Surrogate-model predictions

{"formula": "rhombohedral LiTaO3", "case": "-1 state of the As_O-V_O pair", "xc": "ML-estimated r2SCAN", "rate-limiting migration barrier [eV]": 3.4}
{"formula": "monoclinic HfO2", "case": "mobile interstitial W in charge state +4", "xc": "ML-predicted r2SCAN", "energy barrier for diffusion (excluding formation) [eV]": 2.58}
{"formula": "SiC", "case": "interstitial La [+1], 4H", "xc": "ML-estimated HSE06", "migration enthalpy [eV]": 2.38}
{"formula": "Ga2O3", "sg": "C2/m", "case": "W_Ga + V_Ga complex in charge state 0, β-phase", "xc": "ML-r2SCAN", "activation energy for migration [eV]": 2.98}
{"formula": "bcc W", "case": "Be_W with a neighbouring V_W", "xc": "estimated r2SCAN", "hopping barrier for long-range diffusion [eV]": 1.79}
{"formula": "rutile GeO2", "case": "interstitially diffusing P [-1]", "xc": "ML-estimated HSE06", "migration barrier [eV]": 1.53}
{"formula": "BeO", "sg": "P63mc", "case": "interstitially diffusing N in the +3 charge state, wurtzite", "xc": "ML-r2SCAN", "migration energy [eV]": 2.24}
{"formula": "BN", "sg": "F-43m", "case": "Re migration by the vacancy mechanism, zinc-blende, on B's site, paired with a vacancy of B, charge -3", "xc": "ML-predicted HSE06", "hopping barrier for long-range diffusion [eV]": 3.93}
{"formula": "silicon", "case": "interstitial N atoms in the 0 charge state", "xc": "ML-estimated HSE06", "migration barrier [eV]": 1.22}
{"formula": "bixbyite In2O3", "case": "interstitial Sn [0]", "xc": "ML-predicted r2SCAN", "migration barrier [eV]": 1.32}
{"formula": "rutile SnO2", "case": "interstitially diffusing Nb with charge +4", "xc": "ML-predicted r2SCAN", "diffusion barrier [eV]": 1.17}
{"formula": "Si2N2O", "case": "Te_N–V_N complex, q = +2, orthorhombic", "xc": "ML-r2SCAN", "migration enthalpy [eV]": 4.43}